Please note that all values here are machine-learned estimates of the indicated method's results, not actual calculations or measurements. Some random noise has been added.

The segregation energy obtained with ML-estimated r²SCAN for arsenic on the Si sublattice sitting between the V₃Ge film and the Si(111) surface (remark: an idealized interface) is -0.72 eV.
For one aluminum atom in place of a host Si atom at the interface between Ni₃Sn₄ (relaxed from COD 2106093) and Si(001) (remark: an idealized interface), the ML-estimated r²SCAN segregation energy (minimum dopant energy over interface sites minus its energy within the semiconductor) is -1.2 eV.
If you need the segregation energy (energy change on moving the dopant from inside the semiconductor to its most stable interface site) for an interstitial scandium atom at the buried interface of Ca-covered Si(001) (remark: an idealized interface), ML-estimated r²SCAN gives -0.7 eV.
Estimated segregation energy (dopant energy at the best interface site minus that inside the semiconductor) for an interstitial sulfur atom where W meets SiGe(001) (remark: an idealized interface) (ML-estimated r²SCAN): about -1.2 eV.
ML-estimated r²SCAN puts the interface segregation energy for one sodium atom in an interstitial position at the interface between Gd and Si(001) (remark: an idealized interface) at -2.45 eV.
For beryllium occupying one Ge site placed at the Tl-on-Ge(111) interface (remark: an idealized interface), the ML-estimated r²SCAN solute segregation energy (energy with the dopant at its preferred interface site less that with it in the semiconductor) is 0.0 eV.
Using ML-estimated r²SCAN, we find that the segregation energy (dopant energy at the best interface site minus that inside the semiconductor) for the ZrMo₂ (relaxed from COD 1522745)/Si(111) interface with interstitial tantalum (remark: an idealized interface) is -2.0 eV.
For the Sb_Si substitutional defect sitting between the ErS (relaxed from COD 1527342) film and the SiGe(110) surface (remark: an idealized interface), the interfacial dopant segregation energy at the ML-estimated r²SCAN level of theory is -2.0 eV.
